{"compound": "orthorhombic ScCrS₃(001) slab", "space_group": "Pnma", "method": "ML-r²SCAN", "surface energy σ [J m⁻²]": 0.71}
{"compound": "monoclinic Ba₃Pd₂Bi₄(010) slab", "space_group": "C2/m", "method": "ML-r²SCAN", "surface energy σ [J m⁻²]": 0.54}
{"compound": "cubic BaSrNdPO₆(100) slab", "space_group": "F-43m", "method": "ML-r²SCAN", "surface energy σ [J m⁻²]": 0.96}
{"compound": "tetragonal Hf₂IrPd₅(001) slab", "space_group": "P4/mmm", "method": "ML-r²SCAN", "surface energy σ [J m⁻²]": 2.14}
{"compound": "K22CaCu8O16", "space_group": "C2", "system": "(100) surface", "method": "ML-r²SCAN+U", "surface energy σ [J m⁻²]": 0.37}
{"compound": "orthorhombic KInSiTe₄(010) slab", "space_group": "I222", "method": "ML-r²SCAN", "surface energy σ [J m⁻²]": 0.12}
{"compound": "ScTa3P6", "space_group": "P21/m", "system": "(10-3) surface", "method": "ML-r²SCAN", "surface energy σ [J m⁻²]": 1.03}
{"compound": "tetragonal Dy₂IrO₆(110) slab", "space_group": "P4₂/mnm", "method": "ML-r²SCAN", "surface energy σ [J m⁻²]": 0.99}
{"compound": "hexagonal strontium diboride (SrB₂)", "space_group": "P6/mmm", "system": "(10-10) surface", "method": "ML-r²SCAN", "surface energy σ [J m⁻²]": 0.95}
{"compound": "monoclinic La₃CoPtRh(001) slab", "space_group": "Cm", "method": "ML-r²SCAN", "surface energy σ [J m⁻²]": 0.75}
{"compound": "orthorhombic Pt₃Zn₅(100) slab", "space_group": "Cmmm", "method": "ML-r²SCAN", "surface energy σ [J m⁻²]": 1.34}
{"compound": "Ca4ZrGa7Rh2Au", "space_group": "Cmmm", "system": "(110) surface", "method": "ML-GGA-PBEsol", "surface energy σ [J m⁻²]": 1.03}
{"compound": "Co4Pt", "space_group": "P21/m", "system": "(11-3) surface", "method": "ML-r²SCAN", "surface energy σ [J m⁻²]": 2.08}
{"compound": "orthorhombic V₆SF₂(211) slab", "space_group": "Pnnm", "method": "ML-r²SCAN", "surface energy σ [J m⁻²]": 1.45}
{"compound": "LaCu9Al4", "space_group": "I4/mcm", "system": "(112) surface", "method": "ML-r²SCAN", "surface energy σ [J m⁻²]": 1.64}
{"compound": "rhombohedral Pd₃ZnB(10-14) slab", "space_group": "R-3m", "method": "ML-r²SCAN", "surface energy σ [J m⁻²]": 1.37}